| Compound | Space group | Case | Method | Remark | Result |
|---|---|---|---|---|---|
| Pr2Rh3Zn | R-3m | (01-12)-oriented surface | an ML model of the study of adsorption in HSE06+D4 (starting from r²SCAN's structures) | - | hydrogen adsorption energy E_ads at the HSE06-D4 level -1.02 eV |
| film of orthorhombic LaInO3(001) on hexagonal MoSe2(0001) | - | - | ML-r²SCAN+rVV10 with HSE06 band edges | - | valence band offset ΔEv (positive if lower in MoSe2) -1.06 eV |
| monolayer MoSSe (S side down) on TiS2 | - | - | ML-r²SCAN+rVV10 with HSE06 band edges | this method failed a lab check | φBn 1.40 eV |
| cubic Al(100)/tetragonal SnO2(100) junction | - | - | ML-r²SCAN+rVV10 | this method failed a lab check | work of separation 2.86 J m⁻² |
| amorphous Zn75Si19Sn6 oxide | - | - | ML-r²SCAN+rVV10 | a learned potential made the glass | Young's modulus E 90 GPa |
| cubic GaAs(111)A covered by hexagonal Sc5Si3(0001), coincidence cell 2 | - | - | ML-r²SCAN+rVV10 with HSE06 band edges | this method failed a lab check | φBn 0.57 eV |
| Gd4Ni13N4 | Cmmm | - | ML-r2SCAN | - | estimated electronic band gap 0.00 eV |
| In0.5625Al0.4375As0.5P0.5/InP0.75As0.25, coherently strained to (001)-oriented InP | - | - | ML-HSE06 with spin–orbit coupling | this method failed a lab check | valence band offset ΔEv (positive if lower in InAs0.25P0.75) -0.10 eV |
| amorphous Ge32As30S38 | - | - | ML-r²SCAN+rVV10 | a learned potential made the glass | Young's modulus E 31.0 GPa |
| BaSr3Ti2H12O2 | P2/c | - | ML-r²SCAN+U+rVV10 | - | electron effective mass m* 1.94 m_e |
| ZrFeZn2 | Cmcm | - | ML-r2SCAN | - | plasma frequency 3.16 eV |
| a-La0.6Hf0.4O1.7/GaN interface | - | - | ML-r²SCAN with hybrid band edges | a learned potential made the glass; this method failed a lab check | CBO (La0.6Hf0.4O1.7 relative to GaN) 1.83 eV |
| amorphous Sn48Zn46Sb6 oxide | - | - | ML-r²SCAN+rVV10 | a learned potential made the glass | formation energy per atom -1.68 eV/atom |
| TiIn2Ge | P4/nmm | (103) surface | ML-r2SCAN | - | E_surf 0.65 J m⁻² |
| CaBi6V4O20 | P-1 | - | ML-HSE06 | - | optical dielectric constant 4.72 |
| amorphous Hf0.58C0.2N0.22 (ρ = 2.310 g/cm³) | - | - | ML-r2SCAN | a learned potential made the glass | total dielectric constant (electronic + ionic) 16.7 |